Machine-learning estimates for materials that may not exist (not calculations).

Compound; Method; Remark; Work per unit area to separate the interface into two free surfaces [J/m^2]
trigonal CaI2(0001) grown on rhombohedral LaAlO3(10-14); ML-r²SCAN+rVV10; this method failed a lab check; 0.27
I4/mmm In(001) on Cmcm ZrSi2(021), fit 2; ML-r²SCAN+rVV10; this method failed a lab check; 1.47
cubic K2Te(111) grown on cubic GaP(110); ML-r²SCAN+rVV10; this method failed a lab check; 0.23
trigonal TiSe2(0001) grown on trigonal Sc2C(01-11); ML-r²SCAN+rVV10; this method failed a lab check; 1.86
cubic TaN(100) grown on hexagonal WSe2(0001); ML-r²SCAN+rVV10; this method failed a lab check; 0.80
hexagonal Mg(0001) grown on tetragonal CuInS2(101); ML-r²SCAN+rVV10; this method failed a lab check; 1.18
hexagonal SrAg5(0001) grown on cubic LiI(100); ML-r²SCAN+rVV10; this method failed a lab check; 0.44
cubic RbBr(110) grown on cubic NaBr(100); ML-r²SCAN+rVV10; this method failed a lab check; 0.23